# Neural-network predictions for materials that may not exist

amorphous Pd80Y20 oxide by ML-r2SCAN (remark: a learned potential made the glass) => low-frequency dielectric constant 15.9